According to ML-r²SCAN with HSE06 band edges, an Al vacancy in monoclinic Nd4Al2O9 (remark: further charges may be stable; 4f levels left out) has an acceptor ionization energy (0/-) of 1.99 eV.
At the ML-r²SCAN with HSE06 band edges level, Zr substituting for Si in SiO2 (P3221, #154) (remark: further charges may be stable) shows an acceptor ionization energy (0/-) of 7.36 eV.